Values estimated by a neural network for possibly hypothetical materials:

| crystal | method | remark | ΔV_th [V] |
|---|---|---|---|
| SiO2/HfO2 (amorphous, oxide dipole layer with Pm/Y = 75/25) | ML-r2SCAN meta-GGA | a learned potential made the glass; this method failed a lab check; the HfO2 is largely crystalline | -0.52 |
| SiO2/HfO2 (amorphous, oxide dipole layer with Dy/Ra = 50/50) | ML-r2SCAN meta-GGA | a learned potential made the glass; this method failed a lab check; the HfO2 is largely crystalline | -0.77 |
| SiO2/HfO2 (amorphous, oxide dipole layer with Sr/La = 75/25) | ML-r2SCAN meta-GGA | a learned potential made the glass; this method failed a lab check; the HfO2 is largely crystalline | -1.06 |
| amorphous SiO2/HfO2 with an oxide layer of 50% Gd and 50% Nb, at 3.6×10¹⁴ cations/cm² | ML-r2SCAN meta-GGA | a learned potential made the glass; this method failed a lab check; the HfO2 is largely crystalline | -0.21 |
| SiO2/HfO2 (amorphous, oxide dipole layer with Th/Ca = 50/50) | ML-r2SCAN meta-GGA | a learned potential made the glass; this method failed a lab check; the HfO2 is largely crystalline | -0.65 |
| SiO2/HfO2 (amorphous, oxide dipole layer with Ba/Ta = 75/25) | ML-r2SCAN meta-GGA | a learned potential made the glass; this method failed a lab check; the HfO2 is largely crystalline | -1.12 |
| SiO2/HfO2 (amorphous, oxide dipole layer with Cs/Hg = 50/50) | ML-r2SCAN meta-GGA | a learned potential made the glass; this method failed a lab check; the HfO2 is largely crystalline | -1.66 |
| SiO2/HfO2 (amorphous, oxide dipole layer with Ga/Cs = 75/25) | ML-r2SCAN meta-GGA | a learned potential made the glass; this method failed a lab check; the HfO2 is largely crystalline | -0.54 |